# Surrogate-model predictions for known or invented materials

hexagonal BaTc3N6(10-12) slab (P-62m) by ML-DFT (r2SCAN) => WF 4.28 eV
orthorhombic BaLa2S4 (Pnma) by ML-r2SCAN+rVV10, averaged at 300 K => average hole effective mass 1.56 m₀
amorphous Lu oxide by ML-r2SCAN with HSE06's shift (remark: a learned potential made the glass; this method failed a lab check) => predicted band gap energy by the Tauc method 4.93 eV
orthorhombic Fe2SbAsO6 (Cmc21), F_{O} center by ML-hybrid DFT (HSE06) (remark: further charges may be stable) => trap level Et − Ev (+/0) 1.99 eV
monoclinic Ca3NpHf2N6(001) slab (C2/m) by an ML model of the study of adsorption in HSE06+D4 (starting from r2SCAN's structures) => HSE06+D4 adsorption energy of hydrogen -0.77 eV
amorphous Si44Sn26Cr21Zn9 oxide by ML-DFT (r2SCAN) (remark: a learned potential made the glass) => DC dielectric constant 7.9
BiScO3 (C2/c), N on O's site by ML-r2SCAN with HSE06 band edges (remark: further charges may be stable) => trap level Et − Ev (0/-) 1.49 eV
Ti0.64Al0.36O1.82 glass by ML-r2SCAN+rVV10 (remark: a learned potential made the glass) => Young's modulus of elasticity 138 GPa
hexagonal CsPbTeF (P-6m2) by ML-PBEsol+U => static εr 33.1
P-4m2 InGaP2(100) [zincblende (110)] on Fm-3m HfO2(110) by ML-r2SCAN+rVV10 with HSE06 band edges => ΔEv (InGaP2 relative to HfO2) 2.93 eV
trigonal FeCo2Pd6 (P-3m1) by ML-DFT (r2SCAN) => resistivity ρ at 300 K 5.6 uOhm cm
monoclinic Na2CaF4 (P21/c), at 300 K by ML-DFT (r2SCAN) => lattice thermal conductivity κ_pure of isotopically pure material 2.15 W/m-K